Machine-learning estimates, not calculations

crystal & functional & remark & work of separation [J/m2] \\
\hline
hexagonal Mn5Ge3 (10-10)/hexagonal Nb5N6 (10-10) interface & estimated r2SCAN+rVV10 & - & 2.7 \\
cubic Pt (111)/orthorhombic TaIrTe4 (001) interface & estimated r2SCAN+rVV10 & - & 1.7 \\
cubic CaO (100)/trigonal GeO2 (10-11) interface & estimated r2SCAN+rVV10 & - & 1.8 \\
hexagonal La (0001)/cubic ZnS (111)A interface & estimated r2SCAN+rVV10 & this method failed a lab check: work of separation & 1.7 \\
cubic Cr (110)/hexagonal V2AlC (0001) interface & estimated r2SCAN+rVV10 & - & 4.9 \\
P63/mmc Hf(0001) on I4/mmm BaO2(001) & estimated r2SCAN+rVV10 & this method failed a lab check: work of separation & 6.9 \\
interface between Ru (0001) and CaWO4 (001) (scheelite type) & estimated r2SCAN+rVV10 & this method failed a lab check: a work of adhesion's change between two substrates & 0.9 \\
cubic CdTe (110)/tetragonal Cu2CdSnTe4 (101) interface & estimated r2SCAN+rVV10 & - & 0.5 \\
cubic Ni3Ge (110)/cubic TiC (100) interface & estimated r2SCAN+rVV10 & - & 3.4 \\
hexagonal Li3P (0001)/cubic InP (111)B interface & estimated r2SCAN+rVV10 & - & 1.1 \\
P63/mmc PtSn(10-11) on Pmmn TaNi3(010) & estimated r2SCAN+rVV10 & - & 3.9 \\
P63/mmc Ti2GaN(0001) on Pnma BaCu2S2(101) & estimated r2SCAN+rVV10 & this method failed a lab check: work of separation & 3.1 \\
cubic Ir2P (100)/orthorhombic NiB (111) interface & estimated r2SCAN+rVV10 & - & 5.4 \\
hexagonal LaZn5 (0001)/rhombohedral Bi (0001) interface & estimated r2SCAN+rVV10 & - & 0.9 \\
Fm-3m LuS(100) on Pmc21 AlGaN2(010) [wurtzite (10-10)] & estimated r2SCAN+rVV10 & this method failed a lab check: work of separation & 1.7 \\
R-3c InBO3(10-11) on P21/c TaON(100) & estimated r2SCAN+rVV10 & - & 1 \\
cubic Bi2Ru2O7 (111)/trigonal PtTe2 (0001) interface & estimated r2SCAN+rVV10 & - & 0.6 \\
Cmcm Hf3AlN(001) on Fd-3m MgAl2O4(110) & estimated r2SCAN+rVV10 & this method failed a lab check: work of separation & 1.7 \\
cubic TlCl (110)/rhombohedral KSmS2 (10-14) interface & estimated r2SCAN+rVV10 & - & 0.5 \\
Pm-3m LaPb3(100) on Pca21 ZrO2(100) & estimated r2SCAN+rVV10 & this method failed a lab check: work of separation & 1.3 \\
cubic Cu (111)/cubic HfRu (111) interface & estimated r2SCAN+rVV10 & - & 3.7 \\
orthorhombic BiTi8O7 (010)/rhombohedral RbLaS2 (0001) interface & estimated r2SCAN+rVV10 & this method failed a lab check: work of separation & 0.5 \\
cubic CsPbF3 (100)/monoclinic Ga2O3 (100) interface & estimated r2SCAN+rVV10 & - & 0.5 \\
cubic Fe3Al (111)/cubic BeSe (111)A interface & estimated r2SCAN+rVV10 & this method failed a lab check: work of separation & 1.8 \\